Machine-learning estimates, not calculations

## YOF (R-3m), P atom at an interstitial site in the +1 charge state, rhombohedral
ML-r2SCAN results
energy barrier for diffusion (excluding formation): 1.19 eV

## zircon, ZrSiO4, Sb_int carrying total charge 0
ML-predicted r2SCAN results
migration barrier: 0.34 eV

## TiO2 (I41/amd), Cr interstitial in charge state +6, anatase
surrogate HSE06 results
migration enthalpy: 1.93 eV

## rock-salt MgO, N(i)^-3
surrogate HSE06 results
migration barrier: 2.04 eV

## θ-Al2O3, Br(i)^+3
surrogate HSE06 results
kinetic barrier to long-range diffusion: 1.05 eV

## AlN (P63mc), mobile interstitial Y, q = +3, wurtzite
ML-predicted r2SCAN results
migration enthalpy: 1.61 eV

## ZnO (P63mc), +2 state of He(i), wurtzite
surrogate r2SCAN results
diffusion barrier: 1.18 eV

## Si2N2O (Cmc21), interstitial W diffusion, orthorhombic, charge +1
surrogate r2SCAN results
migration barrier: 0.82 eV

## CdTe, mobile interstitial Hf carrying total charge +4, zinc-blende
ML-estimated HSE06 results
energy barrier for diffusion (excluding formation): 1.59 eV

## SiC, interstitially diffusing Cr in charge state +2, 3C
surrogate r2SCAN results
migration energy: 3.14 eV

## AlAs (F-43m), interstitial Ga diffusion, zinc-blende, charge +3
ML-r2SCAN results
diffusion barrier: 1.37 eV

## GaN (P63mc), interstitial B diffusion, wurtzite, charge -1
ML-predicted HSE06 results
migration barrier: 1.84 eV